Values estimated by a neural network for known or invented materials (not first-principles results)

C₅H₁₈F₂S₂₁Se₆Ge₃ (space group P1) by ML-r2SCAN+U+rVV10 → conduction-band effective mass 2.4 m₀
Ba₁₅H₁₈N₂O₄S (space group P1̄) by ML-r2SCAN+rVV10 → conduction-band effective mass 1.6 m₀
TlCoTiSe3 (space group P1) by ML-r²SCAN → conduction-band effective mass 1.9 m₀
Sc₄Hf₃O₁₂ (scandium hafnium oxide) (space group P1) by ML-r²SCAN → conduction-band effective mass 5 m₀
C₁₀H₁₀OS (space group P1̄) by ML-r2SCAN+rVV10 → conduction-band effective mass 5 m₀
La6NpO12 (space group R-3) by ML-r²SCAN → conduction-band effective mass 23 m₀
Mg₄Zn₃CdSe₈ (magnesium zinc cadmium selenide) (space group I4̄2d) by ML-r2SCAN+rVV10 → conduction-band effective mass 0.19 m₀
KNaLiPS4 (space group I-4) by ML-r²SCAN → conduction-band effective mass 0.8 m₀
RbSrGaF6 (space group Imma) by ML-r²SCAN → conduction-band effective mass 0.6 m₀
Zn₉Cr₇Si₅O₄₀ (space group P1̄) by ML-r²SCAN → conduction-band effective mass 16 m₀
TlSc₃S₅ (thallium scandium sulfide) (space group Pnma) by ML-r2SCAN+rVV10 → conduction-band effective mass 1.2 m₀
C₂₂H₄F₈N₂ (space group P1̄) by ML-r2SCAN+rVV10 → conduction-band effective mass 2.7 m₀
Mg₂₀Zn₂Cd₃S₂₅ (magnesium zinc cadmium sulfide) (space group Ibam) by ML-r²SCAN → conduction-band effective mass 0.3 m₀
Na2P2S6 (space group Immm) by ML-r2SCAN+rVV10 → conduction-band effective mass 1.0 m₀
Sr₄HfTi₃O₁₂ (strontium hafnium titanium oxide) (space group Cmmm) by ML-r²SCAN → conduction-band effective mass 0.7 m₀
Sr9Ta6V2Pd3S32 (space group P2221) by ML-r2SCAN+rVV10 → conduction-band effective mass 4 m₀